Approximate values from a learned model for real and hypothetical materials:

We ran ML-r²SCAN on HfV2Sn [Cmcm] and found that its free-carrier plasma frequency is 2.15 eV.
When Au3 Ga1 Pd4 Ti24 [Pm-3, #200] is calculated with ML-r²SCAN, the free-carrier plasma frequency is 2.00 eV.
We ran ML-r²SCAN on B1 C3 Nb6 [P21/m, #11] and found that its free-carrier plasma frequency is 2.48 eV.
When C5 Er6 Te11 Y10 [P63/mmc, #194] is calculated with ML-r²SCAN, from the Fermi surface, the ⟨ωp⟩ is 1.76 eV.
We ran ML-r²SCAN on Ba4 C8 Sb28 Zr3 [Im-3, #204] and found that its free-carrier plasma frequency is 1.46 eV.
When F7 Sc3 [Cmmm, #65] is calculated with ML-r²SCAN, the free-carrier plasma frequency is 2.26 eV.
When La3OGa2 [Ibam] is calculated with ML-r²SCAN, the free-carrier plasma frequency is 2.04 eV.
We ran ML-r²SCAN on LaCu2Zn4 [I4/mmm] and found that its free-carrier plasma frequency is 4.66 eV.
When Bi2 Pd1 Rh1 [P-3m1, #164] is calculated with ML-r²SCAN, the free-carrier plasma frequency is 6.22 eV.
We ran ML-r²SCAN on Sr3Pt3Cl2 [Cmcm] and found that its free-carrier plasma frequency is 1.94 eV.
We ran ML-r²SCAN on Ag1 Mn1 Pd8 Pt8 [R-3m, #166] and found that its free-carrier plasma frequency is 5.15 eV.
When Ag2 Cu1 Sc3 [P4/mmm, #123] is calculated with ML-r²SCAN, the free-carrier plasma frequency is 5.07 eV.
When Mn1 Nb2 Pd1 [I4/mmm, #139] is calculated with ML-r²SCAN, the free-carrier plasma frequency is 4.48 eV.
When SrCu4As3 [P4/mmm] is calculated with ML-PBEsol, from the Fermi surface, the ⟨ωp⟩ is 4.04 eV.
When Ca6 Ge2 Rh2 Sr3 Zn3 [P-421m, #113] is calculated with ML-r²SCAN, the free-carrier plasma frequency is 2.13 eV.
We ran ML-r²SCAN on Co2 Ge1 Ni1 [Fmmm, #69] and found that its free-carrier plasma frequency is 4.00 eV.
When Mg3 N3 Ru1 [P63/m, #176] is calculated with ML-r²SCAN, the free-carrier plasma frequency is 1.33 eV.
When Ga4 Ir9 Rh3 Zr8 [P-31m, #162] is calculated with ML-r²SCAN, the free-carrier plasma frequency is 2.71 eV.
When Fe2 Ga1 Mg1 N1 [Cmcm, #63] is calculated with ML-r²SCAN, the free-carrier plasma frequency is 2.35 eV.
When Nd6Si2SbS3 [C2/m] is calculated with ML-r²SCAN+rVV10, the free-carrier plasma frequency is 2.96 eV.
We ran ML-r²SCAN on Nb4 Rh1 Ta3 Ti3 W1 [C2, #5] and found that its free-carrier plasma frequency is 4.29 eV.
We ran ML-r²SCAN on Co1 Ge3 Mo3 [P-1, #2] and found that its free-carrier plasma frequency is 1.86 eV.
We ran ML-r²SCAN+rVV10 on Ge1 Nb1 Ta4 Te10 [P2, #3] and found that its free-carrier plasma frequency is 1.49 eV.
When ScV3N [Pm-3m] is calculated with ML-r²SCAN, the free-carrier plasma frequency is 3.21 eV.